Output of a DFT surrogate for materials that may not exist (not calculations).

* triclinic RaGeO3 [#2]: ML-HSE06 optical dielectric constant 3.00
* Sb3Mo on amorphous HfO2: ML-r2SCAN (remark: a learned potential made the glass) W_sep (unrelaxed) 0.29 J m-2
* InTiO3 [P63/mmc], neutral O vacancy, O-rich: ML-r2SCAN+U defect formation energy 4.50 eV
* monoclinic LiPb3Np2S6 [#12]: ML-r2SCAN+rVV10 formation energy per atom -1.33 eV per atom
* cubic ReSbO6 [#225], (311)-oriented surface, from the bulk band edges: ML-r2SCAN ionization energy 8.61 eV
* tetragonal ordered Ba0.2Sr0.8MoO3 [#123]: ML-r2SCAN+U modulus of elasticity in shear 95 GPa
* amorphous lanthanum-arsenic-antimony-tellurium (21 at.% La, 33 at.% As, 13 at.% Sb and 33 at.% Te): ML-r2SCAN+rVV10 (remark: a learned potential made the glass) ρ 5.74 g/cm³
* a-In-Si-Sn-O (cation ratio In:Si:Sn = 69:17:14): ML-r2SCAN+rVV10 (remark: a learned potential made the glass) formation energy relative to the pure elements -2.00 eV per atom
* amorphous indium-silver-tellurium-selenium (7 at.% In, 7 at.% Ag, 28 at.% Te and 58 at.% Se): ML-r2SCAN with HSE06's shift (remark: a learned potential made the glass; this method failed a lab check) estimated Tauc optical gap 0.69 eV
* rhombohedral La5B4C3 [#166]: ML-r2SCAN bulk resistivity at room temperature 77 micro-ohm cm
* P4/mbm YB4(100) on I-42d AgInTe2(110): ML-r2SCAN+rVV10 with HSE06 band edges (remark: this method failed a lab check) φ_Bn 0.11 eV
* cubic BaZrO3 (100) grown on monoclinic Ba2ZnO3 (001), fit 2: ML-r2SCAN+rVV10 with HSE06 band edges barrier height for holes going from BaZrO3 to Ba2ZnO3 -0.08 eV
* a-Y18.3Si16.8Ta2.2O55.2N7.5: an ML model of a learned potential ρ 4.33 g/cm³
* GaN/In0.125Al0.25Ga0.625N interface, strained to In0.25Ga0.75N (10−10): ML-HSE06 + spin-orbit coupling (remark: this method failed a lab check) barrier height for holes going from GaN to In0.125Al0.25Ga0.625N 0.11 eV
* tetragonal Zr2MoIr [#123]: ML-r2SCAN bulk modulus K 184 GPa
* orthorhombic Sc3Ga5 [#65], (001)-oriented surface: ML-r2SCAN surface energy 1.27 J m-2
* triclinic Li10Fe6SbAs3O20 [#1]: ML-HSE06, on the structure from r2SCAN+U optical dielectric constant 3.44
* amorphous arsenic-tellurium-selenium-sulfur (18 at.% As, 18 at.% Te, 25 at.% Se and 39 at.% S): ML-r2SCAN+D3 (remark: a learned potential made the glass) energy of formation (E_form) 0.03 eV per atom
* a-Al2O3–CuTa interface: ML-r2SCAN (remark: a learned potential made the glass; this method failed a lab check) effective work function 3.98 eV
* Ba5SeS4 [Immm]: ML-r2SCAN+rVV10 effective mass of electrons 0.45 m_e
* LaMgIn6 [P4/mmm]: ML-r2SCAN formation energy per atom -0.31 eV per atom
* HAs2Te3 [P-3m1], (0001) surface: ML-r2SCAN E_vac − E_F 4.42 eV
* tetragonal cadmium tetraphosphide [#92]: ML-r2SCAN m_h* 0.83 m_e
* LaIn3 [Pm-3m], (111) surface: ML-r2SCAN E_vac − E_F 3.63 eV